ML-r2SCAN+rVV10 predicts that amorphous B–Y–O (23.2 at.% B, 16.8 at.% Y and 60 at.% O) (remark: a learned potential made the glass) has a formation energy E_f of -3.18 eV/atom.